Machine-learning estimates for materials that may not exist:

RhYCaLaO6 in P21, #4, (001) slab
functional: ML-DFT (r2SCAN)
surface energy: 1.22 J/m2